These calculated values have been blurred a little, so none is exact

We ran approximate HSE06 hybrid DFT on Ba on Hf's site next to W on Hf's site in monoclinic HfO2 (P21/c) (remark: some electrons of Ba_Hf–W_Hf(-3) may be the host's own) and found that its triple acceptor level (2−/3−) above Ev is 5.85 eV.
When Li on Al's site next to Li on Al's site in wurtzite AlN (P63mc) is calculated with approximate HSE06 hybrid DFT (remark: the host may rearrange around Li_Al–Li_Al(0); Li_Al–Li_Al can rearrange into a lower defect), the binding energy for Li_Al^{0} + Li_Al^{0} ⇌ (Li_Al-Li_Al)^{0} (> 0 is attractive) is 0.58 eV.